Surrogate-model predictions for known or invented materials (not first-principles results):

At the ML-r2SCAN+rVV10 level, lithium vanadium chloride (Li₃VCl₆) (space group No. 5) shows a hole effective mass of 7.8 mₑ. According to ML-HSE06+SOC, GaAs/Al0.75Ga0.25P on GaAs(001) (remark: this method failed a lab check) has a ΔEc (Al₀.₇₅Ga₀.₂₅P relative to GaAs) of -0.21 eV. According to ML-HSE06 on a learned potential's paths, migration of the Cu vacancy in ordered Zn₃In₂.₅Ga₁.₅Cu₂Te₆S₄ (space group No. 1) (ion charge: 1, path: the easiest) has a diffusion energy barrier of 1.10 eV. At the ML-HSE06 level, potassium silver niobium sulfide (K₂Ag₂NbS₄) (space group No. 15) shows a predicted VBM–CBM gap of 1.15 eV. At the ML-r²SCAN level, the Cr-Ni-Pd compound CrNiPd₄ (space group No. 10) shows a ΔHf of -0.06 eV/atom. According to ML-HSE06+SOC, CdSeTe (25% Te)/MgSeTe (25% Te) grown on GaSb(001) (remark: this method failed a lab check) has a ΔEc (MgSe₀.₇₅Te₀.₂₅ relative to CdSe₀.₇₅Te₀.₂₅) of 1.18 eV. According to ML-r²SCAN, the (100) surface plane of Ca-Pt-Sn compound CaPt₂Sn (space group No. 225) has a vacuum work function of 3.97 eV. At the ML-r2SCAN with HSE06 band edges level, Co replacing Si (Co_Si) in Sb₃Al₂Si₃ (space group No. 2) (defect formation energy minimized over growth conditions) (remark: further charges may be stable) shows a formation energy for EF in the middle of the band gap of 2.58 eV. At the ML-r2SCAN+rVV10 level, ordered In₀.₅Ga₀.₅HfSe₃ (space group No. 156) shows a bulk modulus B0 of 30.1 GPa. According to ML-r²SCAN, lithium magnesium iron hydride (LiMg₄Fe₂H₁₃) (space group No. 54) has a shear modulus μ of 51 GPa. According to ML-HSE06, yttrium iridium germanide (YIr₂Ge₂) (space group No. 129) has a predicted VBM–CBM gap of 0.00 eV. At the ML-r²SCAN level, the In-Mo-Ru-W compound In₆Mo₄Ru₉W₅ (space group No. 123) shows a predicted VBM–CBM gap of 0.00 eV. According to ML-r²SCAN, PdSn₄ in contact with AlN(101̄0) has a specific interfacial energy of 1.88 J/m². At the ML-r2SCAN+rVV10 level, cadmium zinc scandium telluride (Cd₈Zn₂₃ScTe₃₂) (space group No. 2) shows a predicted VBM–CBM gap of 0.18 eV. At the ML-r²SCAN level, Lu8Sc8Zn7Si (space group C2/m) shows a bulk resistivity at room temperature of 137 uOhm cm. At the ML-r2SCAN with HSE06 band edges level, PtBi₂ in contact with diamond(111) (remark: this method failed a lab check) shows an n-type Schottky barrier height of 4.07 eV. At the ML-r²SCAN level, the (001) surface plane of calcium magnesium zinc oxide (CaMg₁₄ZnO₁₆) (space group No. 47) shows an ionization energy of 4.48 eV. According to ML-r²SCAN, the (001) surface plane of lead palladium oxide (PbPd₇O₁₆) (space group No. 3) has a specific surface energy of 1.29 J/m². According to ML-r²SCAN, K₂P₄O₇(TeO₃)₄ (space group No. 2) has an electron effective mass m* of 2.73 mₑ. At the ML-r2SCAN+rVV10 level, AlCdAsSe₄ (space group No. 94) shows a hole effective mass of 1.27 mₑ. According to ML-r²SCAN, Ca2ScPt7Si3 (space group I-4m2) has a ΔHf of -1.12 eV/atom. At the ML-r2SCAN and r2SCAN+rVV10 level, silver gallium tin sulfide (AgGaSnS₄) (space group No. 82) shows an electronic contribution to the dielectric constant of 5.95. According to ML-r2SCAN+rVV10, Fm-3m NdSb(100) on Fm-3m LaSe(100) (remark: this method failed a lab check) has a work of interfacial separation of 1.08 J/m². According to ML-r²SCAN, a-Al₀.₅₁Ti₀.₃₆Si₀.₁₃O₁.₇₄₅ (remark: a learned potential made the glass) has an energy of formation (E_form) of -3.05 eV/atom.